These calculated values have been blurred a little, so none is exact.

The approximate PBE0 prediction for the (0/+) level relative to the valence band maximum of Hf replacing Al (HfAl) in sapphire (Al₂O₃) is 7.30 eV.
In this work, the CBO (BiBrTe relative to In₂Se₃-tet) for 1L-BiBrTe/1L-In2Se3-tet at the approximate r²SCAN+rVV10 with HSE06 band edges level is about -0.8 eV.
In the case of the N-Ti pair (NO–TiHf) in monoclinic HfO₂, the relative energy of the most stable configuration found at 4.92 Å separation (q = -1, closest pair set to zero) from approximate r²SCAN is 0.1 eV.
System: Ge substituting for Al or Ga at the Al₀.₂₅Ga₀.₇₅N/GaN(0001) interface (2.85×10¹⁴ per cm²); functional: approximate HSE; dopant energy in bulk Al₀.₂₅Ga₀.₇₅N relative to bulk GaN: about 0.1 eV.
For the solute segregation energy at the strongest trapping site of the Ir impurity in Ni at T = 900 K, approximate r²SCAN yields about -0.3 eV.
If approximate r²SCAN (Ansatz, unrelaxed, k points: 4) is used for the sulfur dopant replacing silicon at site 1 of atomic plane 2 (coordinated by 4 Si) at the interface between silicon and amorphous Ti₀.₅₀Si₀.₅₀, sample 14, the resulting change in electron Schottky barrier height is -0.22 eV.
Property: VBO (MgAl₂Se₄ relative to Mo₀.₇₅W₀.₂₅Te₂); system: 1L-W₀.₂₅Mo₀.₇₅Te₂/1L-MgAl₂Se₄ (remark: this method failed a lab check: barrier for holes); approximate r²SCAN+rVV10 with HSE06 band edges value: -0.09 eV.
Approximate HSE puts the bulk-to-interface segregation energy ΔE_seg (In₀.₅Al₀.₅As bulk reference) for N replacing As at the interface between In₀.₅Al₀.₅As and the In₀.₅Ga₀.₅As(001) substrate (1.44×10¹⁴ per cm²) at -0.03 eV.
Estimated VBO (CdZnTe₂ relative to Cu₂SiS₃) for the CdZnTe₂(112) (P4̄m2) [zincblende (110)]/Cu₂SiS₃(010) (Cc) heterojunction (approximate r²SCAN+rVV10 with HSE06 band edges): about 0.73 eV.
With exchange and correlation described by approximate r²SCAN, the solute segregation energy at the strongest trapping site for the Zn impurity in Rh at T = 450 K is -0.4 eV.
System: Mg incorporated on Ge or Si sites at the boundary between the Si₀.₇₅Ge₀.₂₅ layer and the underlying Si(110) (1.19×10¹⁴ per cm²) (remark: another sort of site lies lower; the alloy is an ordered stand-in); functional: approximate r²SCAN; energy change on moving the impurity from the main interface site to a substitutional site in the first silicon atomic layer: 0.0 eV.
Note on Clᵢ diffusion in tetragonal ZrO₂ (charge state -1) (remark: The r2SCAN search in the smaller supercell gave a path whose top lies 0.7 eV above this path's highest saddle in that same cell; With this defect the whole of the smaller supercell can distort from the tetragonal structure, and fall in r2SCAN by 1.8 eV; The lowest form's or the saddle's largest moves, in the smaller cell and then in HSE06, add up to over 0.8 Å, so HSE06's value is less sure): E_mig within the (0 0 1) plane with approximate HSE is 0.6 eV.
As for Y replacing Zr (YZr) in ordered Hf₀.₅Zr₀.₅O₂ (Pc, an ordered alloy) (remark: the host may rearrange around Y_Zr(+1)), the (0/+) level relative to the valence band maximum with approximate r²SCAN comes out at -0.1 eV.
The VBO (In₀.₁₈₇₅Ga₀.₈₁₂₅As₀.₁₈₇₅Sb₀.₈₁₂₅ relative to InAs) obtained with approximate HSE06 with spin–orbit coupling for the In₀.₁₈₇₅Ga₀.₈₁₂₅As₀.₁₈₇₅Sb₀.₈₁₂₅/InAs interface (substrate: GaSb(001)) is 0.6 eV.
For Mo Σ3(112) with S_i at GB site 2 and S_Mo at the roomy GB site (3× cell), the approximate r²SCAN ΔE_seg per defect is about -1.1 eV.
This section concerns the Y-vacancy pair (YAl–VAl) in alpha-Al₂O₃ (R3̄c) (remark: Y_Al–v_Al can rearrange into a lower defect), whose metastable (2-/-) level's depth below the conduction band minimum in approximate HSE is 5.74 eV.
The n-type SBH that approximate r²SCAN with HSE06 band edges assigns to a ZrW₂/AlN(0001) stack (remark: this method failed its lab check) is 3.27 eV.
Result for the Ge-O pair (Ge(Y)–Oᵢ) in cubic Y₂O₃ (Ia3̄), approximate HSE level, pair binding energy (neutral defects, > 0 is attractive): about 2.30 eV.
